Values estimated by a neural network

Crystal; Space group; Case; Functional; Remark; Result
ZnAlSbS; Pmn2₁, No. 31; -; ML-DD-r2SCANH with spin-orbit coupling; -; estimated bandgap 1.64 eV
TiNb2As2S2; P63/mmc; (0001) surface; ML-r2SCAN meta-GGA; -; γ_surf 0.29 J m-2
I4̄2m NiSi₃P₄(102)/Ia3̄ Dy₂O₃(110); -; -; ML-r2SCAN+rVV10 with HSE06 band edges; 4f levels left out; hole barrier from NiSi₃P₄ into Dy₂O₃ 3.71 eV
non-crystalline SiAlCaBOxNy (Si:Al:Ca:B = 27:26:24:23, O:N = 66:34); -; -; ML-r2SCAN+rVV10; a learned potential made the glass; formation energy -2.41 eV atom⁻¹
SnBiSeSF; C2/m; -; ML-HSE06+D3; -; ε(0) 71
Sb7TePb4S16; P21/c; -; ML-r2SCAN meta-GGA; -; CBM effective mass 1.11 m0
non-crystalline Ge₀.₀₅Si₀.₁₇Te₀.₄₇Se₀.₃₁; -; -; ML-HSE06 hybrid DFT; a learned potential made the glass; estimated energy gap excluding band tails 1.75 eV
Zn₃IrAu; C2/m, No. 12; -; ML-r2SCAN meta-GGA; -; plasma frequency 5.11 eV